Machine-learning estimates, not calculations

ML-HSE06 hybrid DFT run on aluminum nitride, substitutional calcium on the aluminum site complexed with substitutional cadmium on the aluminum site (CaAl–CdAl) (remark: shallow levels aren't counted) finished: (+/0) defect level above the top of the valence band = 0.44 eV
ML-predicted HSE06 hybrid DFT run on zinc oxide, substitutional silver on the zinc site complexed with a vacant oxygen site (AgZn–VO) (remark: shallow levels aren't counted) finished: (2+/+) defect level above the top of the valence band = 0.17 eV
ML-HSE06 hybrid DFT run on ceria (CeO₂), substitutional niobium on the cerium site complexed with substitutional titanium on the cerium site (NbCe–TiCe) (remark: shallow levels aren't counted) finished: acceptor ionization energy (0/−) = 3.21 eV
ML-estimated HSE06 hybrid DFT run on hexagonal lanthanum oxide (P-3m1, #164), substitutional beryllium on the lanthanum site complexed with substitutional germanium on the lanthanum site (BeLa–GeLa) (remark: shallow levels aren't counted) finished: (2−/4−) defect level above the top of the valence band = 4.59 eV
ML-estimated HSE06 hybrid DFT run on anatase (titanium dioxide), substitutional yttrium on the titanium site complexed with interstitial copper (Y(Ti)–Cuᵢ) (remark: shallow levels aren't counted) finished: (3+/2+) defect level above the top of the valence band = 0.6 eV
ML-HSE06 hybrid DFT run on indium phosphide, substitutional gallium on the phosphorus site complexed with substitutional nitrogen on the phosphorus site (GaP–NP) (remark: shallow levels aren't counted) finished: (−/2−) defect level above the top of the valence band = 1.14 eV
estimated HSE06 hybrid DFT run on monoclinic zirconia (P2₁/c, #14), substitutional aluminum on the zirconium site complexed with substitutional iron on the zirconium site (AlZr–FeZr) (remark: shallow levels aren't counted) finished: (2−/3−) defect level above the top of the valence band = 3.49 eV
surrogate HSE06 hybrid DFT run on alpha-quartz silica, substitutional arsenic on the silicon site complexed with substitutional hafnium on the silicon site (AsSi–HfSi) (remark: shallow levels aren't counted) finished: (+/−) defect level above the top of the valence band = 4.12 eV
ML-predicted HSE06 hybrid DFT run on α-Al2O3 (R-3c), Cl on O's site next to interstitial N (remark: shallow levels aren't counted) finished: (4+/3+) defect level above the top of the valence band = 0.25 eV
estimated HSE06 hybrid DFT run on HfO2 (Pca21), C on O's site next to interstitial Na (remark: shallow levels aren't counted) finished: (−/3−) defect level above the top of the valence band = 5.89 eV
surrogate HSE06 hybrid DFT run on hexagonal boron nitride, substitutional aluminum on the boron site complexed with substitutional fluorine on the nitrogen site (AlB–FN) (remark: shallow levels aren't counted) finished: (+/0) defect level above the top of the valence band = 2.59 eV
ML-HSE06 hybrid DFT run on magnesium oxide, substitutional niobium on the magnesium site complexed with interstitial chlorine (Nb(Mg)–Clᵢ) (remark: shallow levels aren't counted) finished: (3+/2+) defect level above the top of the valence band = 2.11 eV
ML-HSE06 hybrid DFT run on 4H-silicon carbide, substitutional sulfur on the carbon site complexed with substitutional sulfur on the carbon site (SC–SC) (remark: shallow levels aren't counted) finished: (+/0) defect level above the top of the valence band = 2.82 eV
ML-predicted HSE06 hybrid DFT run on zircon-type ZrSiO₄, substitutional carbon on the oxygen site complexed with substitutional yttrium on the silicon site (CO–YSi) (remark: shallow levels aren't counted) finished: (2−/3−) defect level above the top of the valence band = 4.55 eV
ML-estimated HSE06 hybrid DFT run on gallium nitride, substitutional carbon on the gallium site complexed with interstitial chlorine (C(Ga)–Clᵢ) (remark: shallow levels aren't counted) finished: (2+/+) defect level above the top of the valence band = 1.66 eV
surrogate HSE06 hybrid DFT run on carbon (Fd-3m, #227), vacancy complexed with interstitial lithium (Va(C)–Liᵢ) (remark: shallow levels aren't counted) finished: acceptor ionization energy (0/−) = 2.59 eV